A fitted model's guesses for real and hypothetical materials (not first-principles results)

A single niobium impurity atom in elemental tantalum (space group Im-3m) was studied in ML-DFT-r2SCAN, where its dissolution energy from the elemental solute equals 0.06 eV.

A single barium impurity atom in A15 wolfram was studied in ML-DFT-r2SCAN, where its dissolution energy from the elemental solute equals 7.35 eV.

A dilute Rh solute in Pt (space group Fm-3m) was studied in ML-DFT-r2SCAN, where its dissolution energy from the elemental solute equals -0.20 eV.

A single gallium impurity atom in elemental ruthenium (space group P6<sub>3</sub>/mmc) was studied in ML-DFT-r2SCAN, where its dissolution energy from the elemental solute equals -0.06 eV.